Zn0.01Cd0.99Te is associated with an ML-estimated static dielectric constant of 10.0.